Machine-learning estimates, not calculations

Pd on Si's site next to interstitial Cl in c-Si was studied in ML-predicted HSE06, where its binding energy (positive if they attract) (Fermi level at the conduction band's bottom) equals 1.34 eV.